Calculated results with some random noise added

Crystal; Space group; Case; Theory; Remark; (2−/3−) level relative to the valence band maximum [eV]
monoclinic HfO2; P21/c; Si on Hf's site next to Ti on Hf's site; approximate HSE06; some electrons of Si_Hf–Ti_Hf(-3) may be the host's own; 5.34